Learned estimates of DFT results for possibly hypothetical materials (not calculations).

ML-HSE06 + spin-orbit coupling gives a GaP/GaP0.375As0.625 heterostructure, strained to InP (110) (remark: this method failed a lab check) a VBO (GaP − GaAs0.625P0.375) of -0.17 eV. ML-HSE06 gives TlSb4F13 (space group C2/m) an estimated band-gap energy of 5.69 eV. ML-r²SCAN+rVV10 with HSE06 band edges predicts that an In substitutional on Sb in antimony selenide (space group C2/m) (remark: further charges may be stable) has a (0/-1) acceptor level above the valence band of 0.62 eV. ML-HSE06 + spin-orbit coupling gives a Cd0.5Zn0.5Se/GaSb0.625As0.375 heterostructure, strained to InP (001) (remark: this method failed a lab check) a CBO (GaAs0.375Sb0.625 − Zn0.5Cd0.5Se) of 0.30 eV. ML-r2SCAN predicts that Fe2ZnSi8 (iron zinc silicide) (space group C2/m) has a modulus of rigidity of 83 GPa. ML-LDA predicts that the (112) surface of In2Cu3BiPt3Pb3 (space group I4/mmm) has a surface energy of 0.84 J m-2. ML-r2SCAN predicts that MgCu2 on 4H-SiC(000-1) has an interfacial energy of 1.58 J m-2. ML-r²SCAN+rVV10 gives Mn3H3O2N4I (space group P-1) a conduction-band effective mass of 3.2 m_e. ML-r2SCAN predicts that the (10-12) surface of ZrO (space group P63/mmc) has a surface energy of 1.71 J m-2. ML-r²SCAN+rVV10 gives Rb6MgSc2As6 (rubidium magnesium scandium arsenide) (space group Cc) a conduction-band effective mass of 1.95 m_e. ML-HSE06 on a learned potential's paths gives Te_i migration in In2TeS2 (space group Cc) (ion charge: 2, path: the easiest) a migration barrier of 0.44 eV. ML-r²SCAN+rVV10 with HSE06 band edges predicts that rhombohedral NaErS2(0001)/orthorhombic Ag2SeO4(001) (remark: 4f levels left out) has a VBO (NaErS2 − Ag2SeO4) of 1.09 eV.